Values estimated by a neural network for possibly hypothetical materials (not calculations):

## RbO_x-inserted amorphous SiO2/HfO2 at a cation dose of 10.9×10¹⁴ cm⁻²
ML-r2SCAN results
remark: a learned potential made the glass; this method failed a lab check; the HfO2 is largely crystalline
gate threshold voltage shift: -2.192 V